Q: What does ML-r2SCAN give for the Co_In + In_Co antisite pair in Co19In8N7 (space group Fm-3m) (charge: 0)?
A: The energy required to interchange two atoms on nearby lattice sites is 1.9 eV.

Task: estimate the ML-r2SCAN+rVV10 result for the As_Sn + Sn_As antisite pair in Cs2SnAs2 (space group Ibam) (charge: 0).
Answer: energy required to interchange two atoms on nearby lattice sites 1.6 eV

Q: What does ML-r2SCAN give for Ta and Sb on each other's sites in TaSbO5 (space group P21/c) (charge: 0)?
A: The energy required to interchange two atoms on nearby lattice sites is 0.2 eV.

Task: estimate the ML-r2SCAN result for the Au_Ca + Ca_Au antisite pair in Ca6AuSb2 (space group P-62m) (charge: 0).
Answer: energy required to interchange two atoms on nearby lattice sites 2.2 eV

Q: What does ML-r2SCAN give for the Ba_Sc + Sc_Ba antisite pair in BaScPt (space group I4/mmm) (charge: 0)?
A: The energy required to interchange two atoms on nearby lattice sites is 1.8 eV.

Q: What does ML-r2SCAN give for the Ca_Sb + Sb_Ca antisite pair in Ca3SbP (space group P2_1) (charge: 0)?
A: The energy required to interchange two atoms on nearby lattice sites is 5.3 eV.

Q: What does ML-r2SCAN give for the Pt_La + La_Pt antisite pair in LaPtP (space group P-6m2) (charge: 0)?
A: The energy required to interchange two atoms on nearby lattice sites is 7.1 eV.

Q: What does ML-r2SCAN+rVV10 give for the Cd_Tl + Tl_Cd antisite pair in Tl10Cd3Cl16 (space group I4/m) (charge: 0)?
A: The energy required to interchange two atoms on nearby lattice sites is 1.2 eV.

Q: What does ML-r2SCAN give for the Ca_Ti + Ti_Ca antisite pair in Ca2TiO4 (space group Pnma) (charge: 0)?
A: The energy required to interchange two atoms on nearby lattice sites is 3.0 eV.

Q: What does ML-r2SCAN give for Sn and Si on each other's sites in Ra2Si3Sn4O16 (space group P321) (charge: 0)?
A: The energy required to interchange two atoms on nearby lattice sites is 2.6 eV.

Q: What does ML-r2SCAN give for the Sn_Si + Si_Sn antisite pair in SnSiS4 (space group I-4) (charge: 0)?
A: The energy required to interchange two atoms on nearby lattice sites is 0.8 eV.

Task: estimate the ML-r2SCAN result for Nb and Au on each other's sites in NbRuRhAu (space group Pmmm) (charge: 0).
Answer: energy required to interchange two atoms on nearby lattice sites 0.9 eV

Task: estimate the ML-r2SCAN+U result for Ga and Sb on each other's sites in Ca2GaSbO6 (space group P21/c) (charge: 0).
Answer: energy required to interchange two atoms on nearby lattice sites 0.8 eV

Q: What does ML-r2SCAN give for the Y_Ca + Ca_Y antisite pair in CaY2Au (space group Cmcm) (charge: 0)?
A: The energy required to interchange two atoms on nearby lattice sites is 0.3 eV.

Q: What does ML-r2SCAN give for the Hf_Lu + Lu_Hf antisite pair in Lu4Hf3O12 (space group P-1) (charge: 0)?
A: The energy required to interchange two atoms on nearby lattice sites is 0.1 eV.

Task: estimate the ML-r2SCAN+U result for the Sr_Ru + Ru_Sr antisite pair in KSr2RuO5 (space group Immm) (charge: 0).
Answer: energy required to interchange two atoms on nearby lattice sites 4.4 eV

Task: estimate the ML-r2SCAN result for the Pb_Nb + Nb_Pb antisite pair in TaNb7Te42Pb8S6 (space group Pm) (charge: 0).
Answer: energy required to interchange two atoms on nearby lattice sites 1.8 eV

Task: estimate the ML-r2SCAN result for the Ga_Hf + Hf_Ga antisite pair in Hf2Ga3 (space group Fdd2) (charge: 0).
Answer: energy required to interchange two atoms on nearby lattice sites 3.2 eV

Task: estimate the ML-r2SCAN+rVV10 result for Sn and Te on each other's sites in SnTeS4 (space group P2/m) (charge: 0).
Answer: energy required to interchange two atoms on nearby lattice sites 0.0 eV

Task: estimate the ML-r2SCAN result for the As_Mn + Mn_As antisite pair in Mn3As (space group Cmcm) (charge: 0).
Answer: energy required to interchange two atoms on nearby lattice sites 2.6 eV

Q: What does ML-r2SCAN give for the Sc_Mo + Mo_Sc antisite pair in Sc2Mo2O7 (space group C2/m) (charge: 0)?
A: The energy required to interchange two atoms on nearby lattice sites is 1.1 eV.

Task: estimate the ML-r2SCAN+rVV10 result for the C_Be + Be_C antisite pair in Sc2Be2C2S (space group P6_3/mmc) (charge: 0).
Answer: energy required to interchange two atoms on nearby lattice sites 4.2 eV

Task: estimate the ML-r2SCAN result for the Hf_Zn + Zn_Hf antisite pair in Ir5ZnHf2B2 (space group P4/mbm) (charge: 0).
Answer: energy required to interchange two atoms on nearby lattice sites 0.9 eV

Task: estimate the ML-r2SCAN+U result for the Mg_Lu + Lu_Mg antisite pair in Mg2LuTi3O9 (space group Cmmm) (charge: 0).
Answer: energy required to interchange two atoms on nearby lattice sites 0.1 eV

Q: What does ML-r2SCAN give for the Ba_Ta + Ta_Ba antisite pair in Ba2CaTa5O15 (space group P-6m2) (charge: 0)?
A: The energy required to interchange two atoms on nearby lattice sites is 5.6 eV.

Q: What does ML-r2SCAN give for the Ag_Pt + Pt_Ag antisite pair in Pt5Ag (space group P-3m1) (charge: 0)?
A: The energy required to interchange two atoms on nearby lattice sites is 0.0 eV.

Q: What does ML-r2SCAN give for the Mg_Ir + Ir_Mg antisite pair in Mg3Ir20B6 (space group C222) (charge: 0)?
A: The energy required to interchange two atoms on nearby lattice sites is 1.0 eV.

Task: estimate the ML-r2SCAN result for the Al_Nb + Nb_Al antisite pair in AlNbO4 (space group C2/m) (charge: 0).
Answer: energy required to interchange two atoms on nearby lattice sites 1.7 eV

Task: estimate the ML-r2SCAN+rVV10 result for the Ga_Te + Te_Ga antisite pair in GaTe (space group C2/m) (charge: 0).
Answer: energy required to interchange two atoms on nearby lattice sites 2.7 eV

Q: What does ML-r2SCAN+rVV10 give for the S_Se + Se_S antisite pair in In2SeS2 (space group I4_1md) (charge: 0)?
A: The energy required to interchange two atoms on nearby lattice sites is 0.1 eV.

Task: estimate the ML-r2SCAN result for the Sc_Zn + Zn_Sc antisite pair in Sr2Sc12Zn7 (space group P-6) (charge: 0).
Answer: energy required to interchange two atoms on nearby lattice sites 1.2 eV

Task: estimate the ML-r2SCAN result for the O_S + S_O antisite pair in NbH16C16SO6 (space group P-1) (charge: 0).
Answer: energy required to interchange two atoms on nearby lattice sites 1.8 eV